According to ML-r²SCAN+rVV10 with HSE06 band edges, Fm-3m CdF2(110) on C2/m AlNbO4(20-1) has a conduction band step from the substrate to the film of -1.9 eV.